Estimates for ideal, clean interfaces

At the ML-predicted r2SCAN+rVV10 level, a film of Hf(0001) on TiB(101) shows an interface separation energy of 5 J m-2.